Approximate values: calculated results with some random noise added.

The approximate r2SCAN meta-GGA functional places the transition level (1-/2+) above Ev for a carbon–lithium defect pair (C_O–Li_Ga) in monoclinic Ga2O3 (remark: C_O–Li_Ga(-1) has rearranged away from the named sites) at 2.28 eV.
System: a carbon–tantalum defect pair (C_O–Ta_Zr) in monoclinic ZrO2 (P21/c) (remark: at or just beyond a band edge in HSE06); functional: approximate PBE0; double acceptor level (2-/1-) above Ev: about 6.46 eV.
Property: transition level (2-/0) above Ev; system: a fluorine–hydrogen defect pair (F_O–H_i) in sapphire (Al2O3); approximate PBE0 value: 8.3 eV.
At the approximate HSE06 hybrid DFT level, the triple acceptor level (3-/2-) above Ev for a magnesium–vacancy defect pair (Mg_Si–V_N) in beta-Si3N4 is about 4.4 eV.
If you need the transition level (3+/5+) above Ev for a nitrogen–tantalum defect pair (N_O–Ta_Zr) in monoclinic ZrO2 (P21/c), approximate PBE0 gives about 1.57 eV.
The entry for Cd on Ga's site next to a vacancy of N in wurtzite GaN (P63mc) records the approximate r2SCAN meta-GGA transition level (0/2+) above Ev as 0.3 eV.
The double donor level (1+/2+) above Ev obtained with approximate r2SCAN meta-GGA for a tungsten–hydrogen defect pair (W_Hf–H_i) in monoclinic HfO2 is about 2.4 eV.
We consider a zinc–vacancy defect pair (Zn_Ga–V_Ga) in InGaZnO4 (P2/m, chemically ordered alloy) (remark: Zn_Ga–v_Ga(-4) may not be converged), for which the approximate HSE06 hybrid DFT transition level (4-/3-) above Ev is 2.49 eV.
This section concerns a titanium–hydrogen defect pair (Ti_Al–H_i) in α-Al2O3, whose donor level (0/1+) above Ev in approximate r2SCAN meta-GGA is 2.36 eV.
Approximate HSE06 hybrid DFT transition level (5-/3-) above Ev for a vacancy–hydrogen defect pair (V_Hf–H_i) in HfO2 (Pca21) (remark: v_Hf–H_i(-5) may not be converged): about 5.55 eV.
Approximate r2SCAN meta-GGA puts the triple acceptor level (3-/2-) above Ev for a carbon–magnesium defect pair (C_O–Mg_Al) in alpha-Al2O3 (remark: C_O–Mg_Al(-3) has rearranged away from the named sites) at 4.19 eV.
For a zinc–vacancy defect pair (Zn_Ga–V_Ga) in zinc-blende GaSb (F-43m), the triple acceptor level (3-/2-) above Ev at the approximate r2SCAN meta-GGA level of theory is 0.70 eV.
